# Approximate values from a learned model (not simulated directly)

Task: estimate the ML-r2SCAN+rVV10 with HSE06 band edges result for a hexagonal Co(0001)/tetragonal Ba2OTe(001) stack (remark: this method failed a lab check).
Answer: electron barrier 0.21 eV

Q: What does ML-r2SCAN+rVV10 with HSE06 band edges give for a rhombohedral Bi(01-12)/cubic SrO(100) stack (remark: this method failed a lab check)?
A: The electron barrier is 2.82 eV.